Surrogate-model predictions

With surrogate HSE06, we obtain for N substituting for O and F at an interstitial site side by side in α-Al2O3 a fixed-charge binding energy for N_O(+3) + F_i(0) → N_O–F_i(+3) of 2.4 eV.